Properties predicted by machine learning for known or invented materials (not first-principles results)

compound	space group	case	functional	remark	result
amorphous silicon-sulfur (21 at.% Si and 79 at.% S)	-	-	an ML model of a learned potential	-	density 1.79 g/cm³
amorphous Ti72Pd28 oxide	-	-	ML-r2SCAN with HSE06's shift	a learned potential made the glass; this method failed a lab check	predicted Tauc gap 3.61 eV
SnTe3O8	Ia-3	N substituting for Te	ML-DFT-HSE06	further charges may be stable	transition level above valence band (0/-1) 1.72 eV
Sn2PdO4	P4/ncc	(001) surface, from the bulk band edges	ML-DFT-HSE06	-	ionization potential 5.70 eV